Surrogate-model predictions

At the ML-r2SCAN+rVV10 level, the hexagonal Sc₅Ge₃(101̄0)/cubic BaO(100) interface (remark: this method failed a lab check: work of separation) shows a work of separation of 1.6 J/m².
At the ML-r2SCAN+rVV10 level, the fcc Pt(100)/trigonal MgI₂(0001) interface (remark: this method failed a lab check: work of separation) shows a work of separation of 0.6 J/m².